# Learned estimates of DFT results

YZnPO [R3̄m], point defect Zr(Y) by ML-DFT-HSE06 (remark: further charges may be stable) => (0/1-) charge transition level above the VBM 1.7 eV
CaIn [I4₁/a] by ML-DFT-r2SCAN => ρ(300 K) 58 micro-ohm cm